Task: estimate the ML-r²SCAN result for the (1̄ 1 1) C₁₄H₄S₁₂ surface [P1̄].
Answer: surface energy 0.06 J/m2